Estimates, from a fitted model

For each compound: ML-estimated bandgap [eV]; ML-estimated bulk modulus B [GPa]
Cs2MgGe3Te8 = 0.97 15.3
Y2PdSe5 = 0.71 66
GaSBr = 3.61 18.6
P2NiS5 = 1.76 26.9
BaCu0.8Zn0.2SbSe3 = 1.37 36.8
Li0.1Zn0.73Ga0.9C1.27N3 = 4.04 72
LuHO2 = 5.73 106
BaLa4Si4O15 = 6.59 113